Rough figures, taken from calculations and perturbed at random

At the approximate HSE06 level, C on N's site next to Zn on Al's site in wurtzite AlN shows an energy lowering upon pairing, C_N(-1) + Zn_Al(-1) → C_N–Zn_Al(-2) of -0.44 eV. According to approximate HSE06, a complex of N substituting for O and a Nb atom occupying a Hf site in monoclinic HfO2 has a complex binding energy, N_O(+4) + Nb_Hf(+1) → N_O–Nb_Hf(+5) of -0.68 eV. At the approximate r2SCAN level, interstitial Ta, q = +2 in HfZrO4 (ordered ferroelectric, unpaired electrons: 1) shows an energy barrier for diffusion (excluding formation) (along [0 0 1]) of 2.03 eV. At the approximate HSE06 level, the Zr_Al substitutional defect adjacent to Ti at a site normally held by Al in alpha-Al2O3 in R-3c shows a transition level above valence band (-1/-2) of 7.63 eV. At the approximate HSE06 level, the B_Ga-N_As complex in zinc-blende GaAs (remark: B_Ga–N_As(-2) has rearranged away from the named sites) shows a 0/-2 thermodynamic level below the CBM of 0.26 eV. At the approximate HSE06 level, Cd replacing a Ga atom beside Cd on the Ga site in zinc-blende GaP in F-43m shows a complex binding energy with E_F at the valence band's top of 0.06 eV. At the approximate r2SCAN level, W interstitial in the +2 charge state in Si2N2O in Cmc21 (orthorhombic, unpaired electrons: 2) (remark: If the spin changes on the way, to 4 unpaired electrons, the barrier in r2SCAN could be as low as 0.76 eV; If the spin changes on the way, to 4 unpaired electrons, the barrier in HSE06 could be as low as 0.77 eV) shows a migration energy (along [0 0 1]) of 1.01 eV. At the approximate HSE06 level, the P_Si substitutional defect directly beside a vacancy on the C sublattice in 4H-SiC in P63mc shows a +1/0 thermodynamic level (from VBM) of 2.24 eV. At the approximate HSE06 level, the first-neighbour pair formed by the Ca-on-Ga substitution and a single Li atom replacing Ga in wurtzite GaN (remark: the host may rearrange around Ca_Ga–Li_Ga(0)) shows an energy of the 0/-2 transition above the valence band top of 1.52 eV. According to approximate HSE06, the Au_Si-Fe_i pair in Si-I has a binding energy with pair and constituents neutral of 1.54 eV. At the approximate HSE06 level, a vacancy on the C sublattice immediately neighbouring Mg substituting for C in cubic diamond (C) shows a binding energy (positive if they attract) (Mg_C(0) + v_C(0) → Mg_C–v_C(0)) of 8.99 eV. According to approximate r2SCAN, the interstitial O atom carrying total charge 0 in β-Si3N4 has an energy barrier for diffusion (excluding formation) (along [0 0 1]) of 1.26 eV. According to approximate HSE06, the F interstitial in the first coordination shell of the C_O substitutional defect in α-quartz SiO2 (remark: C_O–F_i(-3) can rearrange into a lower defect; C_O–F_i(-3) may not be converged; C_O–F_i can rearrange into a lower defect; F_i can rearrange into a lower defect) has a pair binding energy (C_O(-2) + F_i(-1) → C_O–F_i(-3)) of -0.93 eV. At the approximate HSE06 level, F substituting for O paired with Hf on the Al site in rhombohedral LaAlO3 in R-3c shows a binding energy for F_O(+1) + Hf_Al(+1) → F_O–Hf_Al(+2) of -0.86 eV. According to approximate HSE06, Sb at a site normally held by Ge in the first coordination shell of the H interstitial in rutile GeO2 in P42/mnm has a binding energy (positive if they attract) (Fermi level at the valence band's top) of -0.36 eV. According to approximate HSE06, a nearest-neighbor pair of a hydrogen atom at an interstitial site and an yttrium vacancy in cubic Y2O3 in Ia-3 (remark: the host may rearrange around v_Y–H_i(+2); the host may rearrange around v_Y–H_i(+1)) has a ε(+2/+1) referenced to the valence band edge of 0.63 eV.